Estimated by a model fitted to DFT

crystal; theory; remark; work of separation per unit area [J/m^2]
P213 RuSi(110) on a Fm-3m Na2Se(110) substrate; ML-estimated r2SCAN+rVV10; -; 1.13
Pm-3m Ni3Ge(111) on Pnma TlAgTe(001); ML-estimated r2SCAN+rVV10; this method failed a lab check: work of separation; 1.67